Approximate values from a learned model for known or invented materials

We ran ML-r2SCAN meta-GGA on Ga3CoCe8 [P63mc] and found that its plasma frequency is 0.97 eV.